In place of calculations or measurements, all entries below give a machine-learned model's estimate of what the named method would yield. Some random noise has been added.

With surrogate HSE06 hybrid DFT, the pairing energy for neutral defects (> 0 is attractive) for an Au–N defect pair (Au(Ga)–N(As)) in gallium arsenide GaAs is 0.5 eV.
The binding energy (energy released when two neutral defects form a neutral pair) that surrogate HSE06 hybrid DFT assigns to the Zr adatom paired with In on the Mo sublattice at nearest-neighbour distance in 1L MoS2 is 2.59 eV.
The surrogate HSE06 hybrid DFT value of the association energy for neutral defects (isolated defects minus complex) for P on Sn's site next to interstitial Al in alpha-SnO (P4/nmm) is about 0.6 eV.
We consider the vacancy–Mo complex (V_{S}–Moᵢ) in tungstenite (tungsten(IV) sulfide) (P6₃/mmc), for which the surrogate HSE06 hybrid DFT association energy for neutral defects (positive = bound) is 2.04 eV.
Evaluating the binding energy of the complex for neutral pair from neutral constituents (energy released on pairing) for Br on O's site next to interstitial Cr in hexagonal La2O3 (P-3m1) with surrogate HSE06 hybrid DFT gives about 0.15 eV.
We report the surrogate HSE06 hybrid DFT neutral-state binding energy for the nearest-neighbour configuration of a single Hf adatom and P occupying one Mo site in 1L MoSe2 as 4.2 eV.
For reference, the surrogate HSE06 hybrid DFT pairing energy for neutral defects (positive = bound) for the Zr–Fe complex (Zr(Mo)–Fe(i)) in 2H-MoS2 (P63/mmc, #194) is about 1.5 eV.
The surrogate HSE06 hybrid DFT functional places the binding energy (positive if they attract) (between neutral defects) for a complex of interstitial Al and As substituting for O in o-HfO2 (Pca21) at about 3.7 eV.
Using surrogate HSE06 hybrid DFT, we find that the association energy (positive = bound) for neutral defects for a defect pair of an interstitial Li atom and an interstitial Cr atom ($\mathrm{Li_{i}}$–$\mathrm{Cr_{i}}$) in alpha-gallium mononitride is 1.1 eV.
Question: For a vacancy of N next to Pt on B's site in BN (F-43m), what is the complex binding energy (neutral pair from neutral constituents, positive means attraction) in surrogate HSE06 hybrid DFT? Answer: 7.03 eV.
